Machine-learning estimates for real and hypothetical materials (not simulated directly):

compound & symmetry & method & elastic stiffness constant C$_{33}$ [GPa] \\
\hline
Pd$_{5}$Sr$_{4}$P$_{5}$ & Cmcm & ML-r²SCAN & 153 \\
Sn$_{2}$Cu$_{3}$In$_{3}$O$_{8}$ & I4mm & ML-r²SCAN & 167 \\
GeGaAlTeS$_{3}$ & P1 & ML-r2SCAN+rVV10 & 53 \\
Pd5TiHf6 & Cmmm & ML-r²SCAN & 191 \\
InTiSi$_{4}$Zn$_{2}$ & P4/mmm & ML-r²SCAN & 148 \\
Ga$_{2}$Mn$_{2}$Tb & I4/mmm & ML-r²SCAN & 146 \\
BiInOS2 & P21/m & ML-r2SCAN+rVV10 & 66 \\
Sc$_{4}$Cu$_{3}$PtLa$_{2}$ & P$\bar{4}$m2 & ML-r²SCAN & 101 \\
In$_{4}$Fe$_{3}$Sc$_{2}$ & P1 & ML-r²SCAN & 136 \\
Pd$_{2}$Sc & C2/m & ML-r²SCAN & 208 \\
InMg$_{5}$Si$_{2}$ & I4/mcm & ML-r²SCAN & 84 \\
ZnPt$_{9}$Sc$_{2}$ & P4/mmm & ML-r²SCAN & 305 \\